Surrogate-model predictions

We ran ML-estimated r2SCAN+rVV10 on the tetragonal Hf₂Si(211)/cubic BaSe(100) interface (remark: this method failed a lab check: work of separation) and found that its work of separation is 1 J/m².
We ran ML-estimated r2SCAN+rVV10 on the Ba(110)–SiO₂(111) (α-cristobalite type) interface (remark: this method failed a lab check: a work of adhesion's change between two substrates) and found that its work of separation is 1.5 J/m².
We ran ML-estimated r2SCAN+rVV10 on Pm-3m TiRe(111) on I41/amd Mo2N(100) and found that its work of separation is 4.4 J/m².
When Pm-3m TiRe(110) on F-43m GaP(110) is calculated with ML-estimated r2SCAN+rVV10 (remark: this method failed a lab check: work of separation), the work of separation is 3.4 J/m².
When the tetragonal CoPt(101)/cubic TaIr₃(111) interface is calculated with ML-estimated r2SCAN+rVV10, the work of separation is 5 J/m².
We ran ML-estimated r2SCAN+rVV10 on the tetragonal TiAl₃(001)/cubic V₃Sb(100) interface and found that its work of separation is 3.3 J/m².
We ran ML-estimated r2SCAN+rVV10 on P63/mmc NiSb(10-10) on P-43m Cu3TaSe4(100) (remark: this method failed a lab check: work of separation) and found that its work of separation is 0.7 J/m².
When Pbam Pb3O4(100) on Fm-3m ZrO2(110) is calculated with ML-estimated r2SCAN+rVV10, the work of separation is 1.1 J/m².
When P63/mmc Zr(0001) on Pnma Pd3B(010) is calculated with ML-estimated r2SCAN+rVV10, the work of separation is 4.2 J/m².
We ran ML-estimated r2SCAN+rVV10 on the hexagonal MgB₂(0001)/tetragonal SrGa₄(103) interface and found that its work of separation is 2.6 J/m².
We ran ML-estimated r2SCAN+rVV10 on the cubic Mg₂Sn(111)/rhombohedral Ba₂NF(0001) interface and found that its work of separation is 0.9 J/m².
When the tetragonal Mo₂N(001)/delafossite PtCoO₂(011̄2) interface is calculated with ML-estimated r2SCAN+rVV10, the work of separation is 2.8 J/m².
When the MgCu2-type ScNi₂(111)/trigonal HfS₂(0001) interface is calculated with ML-estimated r2SCAN+rVV10 (remark: this method failed a lab check: work of separation), the work of separation is 1.6 J/m².
We ran ML-estimated r2SCAN+rVV10 on the hexagonal TiSe(101̄0)/hexagonal WN(0001) interface and found that its work of separation is 3.2 J/m².
We ran ML-estimated r2SCAN+rVV10 on the cubic Ir(111)/monoclinic YNbO₄(010) interface (remark: this method failed a lab check: work of separation) and found that its work of separation is 0.9 J/m².
We ran ML-estimated r2SCAN+rVV10 on Os(0001) on YB-ended YB2(11−21) (aluminium diboride structure) (remark: this method has passed no lab check, and failed one on pairs that react) and found that its work of separation is 4.7 J/m².
We ran ML-estimated r2SCAN+rVV10 on Pmmn Ag3Sn(001) on I-42m Ag2BaGeS4(110) (remark: this method failed a lab check: work of separation) and found that its work of separation is 1 J/m².
When the cubic antiperovskite Sr₃BiN(110)/tetragonal K₂UO₄(001) interface is calculated with ML-estimated r2SCAN+rVV10, the work of separation is 0.7 J/m².
When Cmcm LaRh(001) on Pnnm FeP2(101) is calculated with ML-estimated r2SCAN+rVV10 (remark: this method failed a lab check: work of separation), the work of separation is 2.8 J/m².
When P6/mmm ThNi2(10-11) on P42/mnm CoF2(100) is calculated with ML-estimated r2SCAN+rVV10 (remark: this method failed a lab check: work of separation), the work of separation is 1.9 J/m².
We ran ML-estimated r2SCAN+rVV10 on the hexagonal AlB₂(101̄2)/tetragonal La₂O₂Te(103) interface (remark: this method failed a lab check: work of separation) and found that its work of separation is 1.2 J/m².
When the cubic Pd₁₆S₇(110)/cubic perovskite RbCaF₃(110) interface is calculated with ML-estimated r2SCAN+rVV10 (remark: this method failed a lab check: work of separation), the work of separation is 0.8 J/m².
We ran ML-estimated r2SCAN+rVV10 on the B2 TbZn(100)/rhombohedral Ba₂NF(011̄2) interface (remark: this method failed a lab check: work of separation) and found that its work of separation is 1.2 J/m².
We ran ML-estimated r2SCAN+rVV10 on the tetragonal Ba₄As₂O(001)/rhombohedral Bi₂GeTe₄(0001) interface and found that its work of separation is 0.5 J/m².
We ran ML-estimated r2SCAN+rVV10 on the hexagonal Nb₅N₆(0001)/trigonal Ta₂C(0001) interface and found that its work of separation is 2.3 J/m².
When the full-Heusler Co₂FeSi(110)/β-ZrMo₂O₈(001) interface is calculated with ML-estimated r2SCAN+rVV10 (remark: this method failed a lab check: work of separation), the work of separation is 1.7 J/m².
We ran ML-estimated r2SCAN+rVV10 on the cubic CoSi(100)/cubic BaZrO₃(100) interface (remark: this method failed a lab check: work of separation) and found that its work of separation is 2 J/m².
We ran ML-estimated r2SCAN+rVV10 on the Cu₃Au(111)–aluminium diboride-structured ScB₂(101̄1) interface (remark: this method has passed no lab check, and failed one on pairs that react) and found that its work of separation is 2.9 J/m².
We ran ML-estimated r2SCAN+rVV10 on the trigonal Zr₅Te₆(101̄1)/P-AuBr(001) interface (remark: this method failed a lab check: work of separation) and found that its work of separation is 0.3 J/m².
We ran ML-estimated r2SCAN+rVV10 on I4/mmm TiGa3(001) on Cmcm ZrSi2(001) and found that its work of separation is 2.9 J/m².
We ran ML-estimated r2SCAN+rVV10 on the MAX-phase Ti₂GaN(0001)/cubic HgF₂(111) interface (remark: this method failed a lab check: work of separation) and found that its work of separation is 5.2 J/m².
We ran ML-estimated r2SCAN+rVV10 on the tetragonal Co₂B(211)/rhombohedral Ti₅Al₂C₃(0001) interface and found that its work of separation is 5.3 J/m².